Machine-learning estimates, not calculations

surrogate r2SCAN+rVV10 run on ZrNi3(10-10)/Ga(001) interface finished: work of interfacial separation = 3.13 J m-2